# ML estimates for real and hypothetical materials (not first-principles results)

We ran ML-r2SCAN+U on RbTi2Co5O10 (space group I-42d) and found that its in-plane (ab) electron effective mass is 4.3 mₑ. When (NH4)2VO(Ni2O7) (space group P4bm) is calculated with ML-r2SCAN+U+rVV10, the in-plane (ab) electron effective mass is 13.3 mₑ. When Be2FeP3O8 (space group R-3m) is calculated with ML-r2SCAN+U, the in-plane (ab) electron effective mass is 15.5 mₑ. We ran ML-r2SCAN+rVV10 on ZnGa4Sb4Te (space group P-6) and found that its in-plane (ab) electron effective mass is 0.058 mₑ.